Machine-learning estimates, not calculations

surrogate HSE06 predicts that the 0 state of Ta interstitial in SiC (space group F-43m) (3C) has a migration barrier of 1.61 eV.
surrogate r2SCAN predicts that Sc(Zn) diffusing via V(Zn) [-1] in ZnTe (zinc-blende) has an energy barrier for diffusion (excluding formation) of 1.38 eV.
estimated r2SCAN predicts that Cr interstitial in the +3 charge state in WS2 (space group P63/mmc) (bulk 2H) has a migration enthalpy of 1.24 eV.
ML-estimated HSE06 gives In-site Sr with an adjacent In vacancy in charge state -4 in InP (space group F-43m) (zinc-blende) a long-range migration barrier of 2.05 eV.
estimated r2SCAN predicts that Br_Se + V_Se complex in charge state +1 in ZnSe (space group F-43m) (zinc-blende) has a migration barrier of 2.21 eV.
ML-predicted HSE06 gives Cd on B moving with a neighbouring V_B in charge state 0 in BAs (zinc-blende) a migration energy of 3.88 eV.
ML-predicted HSE06 predicts that Si atom at an interstitial site [+2] in monoclinic HfO2 has a long-range migration barrier of 2.75 eV.
ML-predicted HSE06 gives the 0 state of vacancy-mediated Te_O (V_O partner) in Al2O3 (space group R-3c) (corundum) an energy barrier for diffusion (excluding formation) of 4.99 eV.
ML-estimated HSE06 predicts that Sb migration by the interstitial mechanism in GeO2 (space group P42/mnm) (rutile, charge +3) has a rate-limiting migration barrier of 1.74 eV.
ML-estimated r2SCAN gives interstitially diffusing Bi in charge state +5 in wurtzite AlN an activation energy for migration of 3.04 eV.
ML-estimated r2SCAN gives Si migration by the vacancy mechanism in GaSb (space group F-43m) (zinc-blende, on Ga's site, paired with a vacancy of Ga, charge -2) a migration energy of 1.84 eV.
surrogate r2SCAN predicts that interstitial As atoms carrying total charge -1 in ZnO (wurtzite) has a migration barrier of 0.98 eV.
ML-predicted HSE06 gives interstitial Br atoms with charge -1 in bixbyite Sc2O3 a diffusion barrier of 1.65 eV.
ML-estimated r2SCAN predicts that Ta_int in the 0 charge state in GaN (space group P63mc) (wurtzite) has a hopping barrier for long-range diffusion of 1.44 eV.
ML-estimated r2SCAN gives Pd(i) in charge state +2 in β-Ga2O3 a migration barrier of 0.84 eV.
ML-predicted HSE06 predicts that interstitially diffusing Cu carrying total charge +2 in α-quartz SiO2 has a migration barrier of 0.21 eV.
estimated r2SCAN gives Fe on Sn moving with a neighbouring V_Sn carrying total charge -4 in SnO2 (space group P42/mnm) (rutile) a migration enthalpy of 2.51 eV.
surrogate HSE06 predicts that F on As moving with a neighbouring V_As in the +1 charge state in zinc-blende AlAs has a hopping barrier for long-range diffusion of 2.63 eV.
estimated r2SCAN gives silicon hopping via vacancies in ZrO2 (space group P21/c) (monoclinic, on O's site, paired with a vacancy of O, charge -2) a kinetic barrier to long-range diffusion of 3.05 eV.